| Crystal | Space group | Theory | Predicted E_gap [eV] |
|---|---|---|---|
| CaScPdTiO6 | P4/nmm | ML-PBE0 | 1.58 |
| LiScRhBi | F-43m | ML-G0W0 with spin-orbit coupling | 0.65 |
| TlMn3I8 | R-3m | ML-HSE06 | 0.00 |
| C19H15NO5 | P-1 | ML-HSE06 | 3.06 |
| Rb3AgSe2 | P42_12 | ML-HSE06 | 2.77 |
| K2TlPbCl5 | P4/mmm | ML-HSE06 | 3.40 |
| Sc24OSe12S23 | Pmm2 | ML-HSEsol | 1.62 |
| Y2ScCrS6 | P2_1/c | ML-DD-RSH-CAM with spin-orbit coupling | 2.37 |
| RaAl2Se4 | P2_1 | ML-DD-r²SCANH with spin-orbit coupling | 4.44 |
| Ti4Pd3Al2 | C2/m | ML-HSE06 | 0.00 |
| FeTi6GeO16 | Pmmn | ML-HSE06 | 1.39 |
| K3Ba2SbO6 | Cc | ML-DD-r²SCANH with spin-orbit coupling | 5.34 |